Estimated by a model fitted to DFT

hexagonal La2O3 (P-3m1), substitutional niobium on the lanthanum sublattice paired with an oxygen atom at an interstitial site / estimated HSE06 / binding energy for all-neutral constituents 4.18 eV
HfZrO4 (Pc), C on O's site next to interstitial N, an ordered alloy / surrogate HSE06 / complex binding energy, C_O(-2) + N_i(-1) → C_O–N_i(-3) -0.04 eV